# Machine-learning estimates for known or invented materials (not first-principles results)

ML-r²SCAN run on La2C2I (C2/c) finished: elastic modulus c66 = 26 GPa
ML-r²SCAN run on Zr6Ta3B3N10 (Pnma) finished: elastic modulus c66 = 182 GPa
ML-r²SCAN run on Ir-Au-Mg compound IrAu2Mg3 (P4/mmm) finished: elastic modulus c66 = 71 GPa
ML-r²SCAN run on CuPd2P3 (copper palladium phosphide) (Imm2) finished: elastic modulus c66 = 25 GPa